Surrogate-model predictions

{"compound": "rutile titania", "system": "oxygen vacancy next to an interstitial iron atom", "method": "ML-estimated HSE06 hybrid DFT", "binding energy (positive if they attract) (v_O(+1) + Fe_i(+1) → v_O–Fe_i(+2)) [eV]": 0.35}
{"compound": "monoclinic ZrO2", "space_group": "P21/c", "system": "Cl on O's site next to S on O's site", "method": "ML-estimated HSE06 hybrid DFT", "remark": "shallow levels aren't counted", "transition level above valence band (+5/+3) [eV]": 1.31}
{"compound": "ZnTe", "space_group": "F-43m", "system": "Mg on Zn's site next to Sb on Zn's site", "method": "estimated HSE06 hybrid DFT", "binding energy (positive if they attract) (between neutral defects) [eV]": 0.13}
{"compound": "orthorhombic disilicon dinitride oxide", "space_group": "Cmc21, orthorhombic", "system": "interstitial manganese (Mn_{i}) diffusion, q = 0", "method": "ML-r2SCAN meta-GGA", "migration barrier [eV]": 0.43}
{"compound": "wurtzite BeO", "space_group": "P63mc", "system": "Fe on Be's site next to Mg on Be's site", "method": "ML-HSE06 hybrid DFT", "binding energy (positive if they attract) (Fe_Be(+1) + Mg_Be(0) → Fe_Be–Mg_Be(+1)) [eV]": 0.1}
{"compound": "wurtzite gallium(III) nitride", "system": "substitutional manganese on the gallium site next to substitutional yttrium on the gallium site", "method": "surrogate HSE06 hybrid DFT", "remark": "shallow levels aren't counted", "transition level below conduction band (+2/+1) [eV]": 2.81}
{"compound": "baddeleyite-type hafnium dioxide", "system": "substitutional strontium on the hafnium site next to an interstitial potassium atom", "method": "ML-estimated HSE06 hybrid DFT", "binding energy (positive if they attract) (Sr_Hf(0) + K_i(+1) → Sr_Hf–K_i(+1)) [eV]": 0.43}
{"compound": "hexagonal La2O3", "space_group": "P-3m1", "system": "Ni on La's site next to a vacancy of La", "method": "ML-estimated HSE06 hybrid DFT", "binding energy (positive if they attract) (Ni_La(-1) + v_La(-3) → Ni_La–v_La(-4)) [eV]": 0}
{"compound": "monoclinic gallia", "system": "substitutional molybdenum on the gallium site next to an interstitial carbon atom", "method": "ML-estimated HSE06 hybrid DFT", "binding energy (positive if they attract) (Mo_Ga(+1) + C_i(+2) → Mo_Ga–C_i(+3)) [eV]": -0.81}
{"compound": "zinc-blende gallium(III) antimonide", "space_group": "F-43m, cubic", "system": "interstitial bromine (Br_{i}) diffusion, q = -1", "method": "estimated r2SCAN meta-GGA", "migration barrier [eV]": 1.03}
{"compound": "3C-carborundum", "space_group": "F-43m, cubic", "system": "diffusion of carbon-site cobalt via carbon vacancies, q = +2", "method": "surrogate r2SCAN meta-GGA", "migration barrier [eV]": 5.78}
{"compound": "cubic cerium(IV) oxide", "system": "substitutional silver on the cerium site next to substitutional sodium on the cerium site", "method": "surrogate HSE06 hybrid DFT", "binding energy (positive if they attract) (between neutral defects) [eV]": 1.17}
{"compound": "hafnon (hafnium orthosilicate)", "system": "substitutional silver on the hafnium site next to substitutional nitrogen on the oxygen site", "method": "surrogate HSE06 hybrid DFT", "remark": "shallow levels aren't counted", "transition level below conduction band (+4/+3) [eV]": 6.31}
{"compound": "zinc-blende AlAs", "space_group": "F-43m", "system": "Si on As's site next to interstitial vanadium (V, which isn't a vacancy)", "method": "estimated HSE06 hybrid DFT", "binding energy (positive if they attract) (Si_As(-1) + vanadium_i(+2) → Si_As–vanadium_i(+1)) [eV]": 1.07}
{"compound": "α-aluminium oxide", "system": "substitutional hafnium on the aluminum site next to an interstitial nickel atom", "method": "estimated HSE06 hybrid DFT", "binding energy (positive if they attract) (Hf_Al(+1) + Ni_i(+3) → Hf_Al–Ni_i(+4)) [eV]": -1.41}
{"compound": "diamond-cubic germanium", "system": "interstitial copper atom next to an interstitial copper atom", "method": "surrogate HSE06 hybrid DFT", "binding energy (positive if they attract) (Cu_i(+1) + Cu_i(+1) + 2 e⁻ → Cu_i–Cu_i(0)) [eV]": 0.05}
{"compound": "zinc-blende cadmium(II) telluride", "space_group": "F-43m, cubic", "system": "substitutional iodine on the tellurium site next to substitutional nitrogen on the tellurium site", "method": "surrogate HSE06 hybrid DFT", "binding energy (positive if they attract) (I_Te(+1) + N_Te(-1) → I_Te–N_Te(0)) [eV]": 0.38}
{"compound": "rutile stannic oxide", "space_group": "P42/mnm, tetragonal", "system": "interstitial titanium (Ti_{i}) diffusion, q = +1", "method": "ML-estimated r2SCAN meta-GGA", "migration barrier [eV]": 0.77}
{"compound": "β-trisilicon tetranitride", "system": "substitutional indium on the silicon site next to an interstitial oxygen atom", "method": "estimated HSE06 hybrid DFT", "binding energy (positive if they attract) (between neutral defects) [eV]": 0.71}
{"compound": "2H-molybdenum(IV) sulfide", "system": "substitutional iron on the molybdenum site next to substitutional tantalum on the molybdenum site", "method": "ML-predicted HSE06 hybrid DFT", "binding energy (positive if they attract) (between neutral defects) [eV]": -0.11}
{"compound": "zircon-type ZrSiO4", "system": "substitutional boron on the silicon site next to substitutional strontium on the zirconium site", "method": "surrogate HSE06 hybrid DFT", "remark": "shallow levels aren't counted", "transition level above valence band (-1/-2) [eV]": 1.79}
{"compound": "ordered Hf0.5Zr0.5O2", "space_group": "Pc, monoclinic", "system": "substitutional beryllium on the zirconium site next to substitutional carbon on the hafnium site, long-range-ordered alloy", "method": "ML-HSE06 hybrid DFT", "remark": "shallow levels aren't counted", "transition level above valence band (-2/-4) [eV]": 4.59}
{"compound": "alpha-quartz silicon dioxide", "system": "substitutional niobium on the silicon site next to an oxygen vacancy", "method": "ML-predicted HSE06 hybrid DFT", "binding energy (positive if they attract) (Nb_Si(+1) + v_O(+2) → Nb_Si–v_O(+3)) [eV]": -0.73}
{"compound": "zinc-blende gallium(III) phosphide", "space_group": "F-43m, cubic", "system": "diffusion of gallium-site silicon via gallium vacancies, q = -2", "method": "surrogate r2SCAN meta-GGA", "migration barrier [eV]": 2.62}
{"compound": "wurtzite zinc(II) oxide", "space_group": "P63mc, hexagonal", "system": "substitutional tellurium on the oxygen site next to a zinc vacancy", "method": "estimated HSE06 hybrid DFT", "remark": "shallow levels aren't counted", "transition level above valence band (-1/-2) [eV]": 2.02}
{"compound": "bulk 2H-tungsten(IV) selenide", "space_group": "P63/mmc, hexagonal", "system": "interstitial chromium (Cr_{i}) diffusion, q = +2", "method": "estimated r2SCAN meta-GGA", "migration barrier [eV]": 1.03}
{"compound": "orthorhombic yttrium trifluoride", "space_group": "Pnma, orthorhombic", "system": "interstitial gold (Au_{i}) diffusion, q = +1", "method": "estimated HSE06 hybrid DFT", "migration barrier [eV]": 1.14}
{"compound": "bixbyite indium sesquioxide", "space_group": "Ia-3, cubic", "system": "substitutional beryllium on the indium site next to substitutional nitrogen on the oxygen site", "method": "ML-predicted HSE06 hybrid DFT", "binding energy (positive if they attract) (Fermi level at the host's own trapped hole's level) [eV]": 2.14}
{"compound": "cubic Sc2O3", "space_group": "Ia-3", "system": "P on O's site next to Sn on Sc's site", "method": "ML-predicted HSE06 hybrid DFT", "binding energy (positive if they attract) (P_O(+7) + Sn_Sc(+1) → P_O–Sn_Sc(+8)) [eV]": -1.76}
{"compound": "zinc-blende gallium(III) arsenide", "system": "arsenic on the gallium site next to substitutional iron on the gallium site", "method": "ML-estimated HSE06 hybrid DFT", "binding energy (positive if they attract) (As_Ga(+1) + Fe_Ga(-1) → As_Ga–Fe_Ga(0)) [eV]": 0.39}
{"compound": "h-boron nitride", "system": "substitutional arsenic on the nitrogen site next to substitutional lithium on the boron site", "method": "surrogate HSE06 hybrid DFT", "remark": "shallow levels aren't counted", "transition level above valence band (-1/-2) [eV]": 4.49}
{"compound": "zinc-blende ZnS", "system": "substitutional iron on the zinc site next to a sulfur vacancy", "method": "ML-estimated HSE06 hybrid DFT", "binding energy (positive if they attract) (Fe_Zn(0) + v_S(-1) → Fe_Zn–v_S(-1)) [eV]": 0.87}